1. AgIn2PSe2 in I-4m2, P on Se's site: ML-r²SCAN+rVV10 with HSE06 band edges (remark: further charges may be stable) acceptor level (0/−) above E<sub>v</sub> 0.65 eV